A machine-learned model estimated all of the following values to approximate the stated functional; they are not calculations or measurements. Some random noise has been added.

For the film-substrate work of separation (including relaxation, with the impurity remaining on the surface where it is more stable) of a layer of Ag(001) on a substrate of Pd$_2$Si(11-21) with S at 9.4 atoms per nm² sandwiched between them (remark: this method has passed no lab check, and failed one on pairs that react), surrogate r²SCAN+rVV10 yields 1.5 J m-2.
Entry for the Pb(111)-on-Hf-terminated HfB$_2$(0001) interface carrying Ti at 3/4 monolayer coverage (remark: not checked against measurements): surrogate r²SCAN relaxed work of separation (impurity left on the energetically preferred surface) = 2.64 J m-2.
Entry for TiN(001) covered first with C at a dose of 1.1e15 cm^-2 and then with Au(001) (remark: not checked against measurements): surrogate r²SCAN relaxed work of separation = about 0.06 J m-2.
As for Cr(110) bonded to Zr-terminated Zr$_2$SnC(0001) with a sheet density of 1.3e15 H atoms per cm² in between (remark: this method has passed no lab check, and failed one on pairs that react), the work of separation (relaxed separated slabs minus the joined interface, per unit area, with the impurity on its preferred side) with surrogate r²SCAN+rVV10 comes out at 3.2 J m-2.
If surrogate r²SCAN+rVV10 is used for an overlayer of Os(0001) on Ni$_2$Si(210) with an amount of S equivalent to 3/4 ML at the buried interface (remark: this method has passed no lab check, and failed one on pairs that react), the resulting work of adhesion (energy per area to part the interface into relaxed surfaces, leaving the impurity where the energy is lower) is 2.0 J m-2.
In surrogate r²SCAN+rVV10, the relaxed film-substrate work of separation associated with an overlayer of Ca(001) on ReB$_2$(11-20) with an amount of Zr equivalent to 0.62 ML at the buried interface (remark: this method has passed no lab check, and failed one on pairs that react) is 2.5 J m-2.
Estimated work of separation (relaxed separated slabs minus the joined interface, per unit area, with the impurity on its preferred side) for the Co(0001)/Si$_2$N$_2$O(110) interface with Cl impurities at 1.3e15 cm⁻² (remark: this method failed its lab check) (surrogate r²SCAN+rVV10): 1.2 J m-2.
The relaxed separation energy per unit area that surrogate r²SCAN+rVV10 assigns to an interface holding F impurities at 1.2e15 cm⁻² between Tl(0001) and PtCoO$_2$(11-20) (remark: this method has passed no lab check, and failed one on pairs that react) is 1.4 J m-2.
Property: relaxed separation energy per unit area; system: TeO$_2$(101) covered first with H at an areal density of 4.6 nm^-2 and then with Ag(001) (remark: not checked against measurements); surrogate r²SCAN value: 0.3 J m-2.
Going by surrogate r²SCAN, the relaxed separation work (lower of the values for leaving the impurity on the film or on the substrate) for an overlayer of Sn(100) on TiN(001) with 1.00 ML of S at the buried interface (remark: not checked against measurements) should be about 0.7 J m-2.
System: Al(111) on TaB(111) with Si at an areal density of 6.1 nm^-2 between them (remark: this method has passed no lab check, and failed one on pairs that react); functional: surrogate r²SCAN+rVV10; relaxed separation energy per unit area: 1.8 J m-2.
The surrogate r²SCAN result for the relaxed separation energy per unit area of the interface between Pb(111) and NaCl(110) containing C at a coverage of 0.70 ML (remark: not checked against measurements) is about 0.06 J m-2.
Q: What is the surrogate r²SCAN relaxed work of separation for the Ba(110)/LaB$_6$(111) boundary decorated with C at an areal density of 12.1 nm^-2 (remark: not checked against measurements)? A: about 0.8 J m-2.
As for the Ag(001)-on-W-terminated WC(0001) interface carrying Cr impurities at 5.7e14 cm⁻² (remark: not checked against measurements), the relaxed film-substrate work of separation with surrogate r²SCAN comes out at 2.1 J m-2.
The value we adopt for the surrogate r²SCAN+rVV10 relaxed work of separation (impurity left on the energetically preferred surface) of the Al(001)/polar orthorhombic hafnia-structured ZrO$_2$(100) interface after the addition of N impurities at 3.9e14 cm⁻² (remark: this method failed a lab check: a work of adhesion's change between two substrates) is 1.4 J m-2.
When the Ir(111)-on-Sr-terminated SrHfO$_3$(010) interface carrying P at a dose of 1.0e15 cm^-2 (remark: not checked against measurements) is treated with surrogate r²SCAN, the relaxed work of adhesion is 0.5 J m-2.
